Machine-learning estimates for real and hypothetical materials.

We ran ML-r2SCAN with HSE06's shift on amorphous P55Ge11Se34 (remark: a learned potential made the glass; this method failed a lab check) and found that its predicted Tauc gap is 1.36 eV.

We ran ML-RPBE on the (101) Co1 Sb2 Y1 surface (space group P4/nmm) and found that its adsorption energy of C by RPBE is 2.97 eV.